Within ML-r2SCAN+rVV10 with HSE06 band edges, single-layer WSSe (S side down) in contact with Co(0001) (remark: this method failed a lab check) is found to have an electron barrier height of 0.58 eV.

monolayer GaS on NiTe2 was studied in ML-r2SCAN+rVV10 with HSE06 band edges (remark: this method failed a lab check), where its electron barrier height equals 0.98 eV.

Within ML-r2SCAN+rVV10 with HSE06 band edges, single-layer WSi2N4 in contact with HfN(100) (remark: this method failed a lab check) is found to have an electron barrier height of -0.02 eV.

Within ML-r2SCAN+rVV10 with HSE06 band edges, single-layer MoSSe (Se side down) in contact with NiTe2 (remark: this method failed a lab check) is found to have an electron barrier height of 0.96 eV.

Within ML-r2SCAN+rVV10 with HSE06 band edges, single-layer MoSSe (S side down) in contact with Al(100) (remark: this method failed a lab check) is found to have an electron barrier height of 0.39 eV.

Within ML-r2SCAN+rVV10 with HSE06 band edges, single-layer WSSe (Se side down) in contact with Tl(10-10) (remark: this method failed a lab check) is found to have an electron barrier height of 0.59 eV.

monolayer WSi2N4 on Ga(010) was studied in ML-r2SCAN+rVV10 with HSE06 band edges (remark: this method failed a lab check), where its electron barrier height equals 1.43 eV.

monolayer PtS2 on TaSe2 was studied in ML-r2SCAN+rVV10 with HSE06 band edges (remark: this method failed a lab check), where its electron barrier height equals 1.30 eV.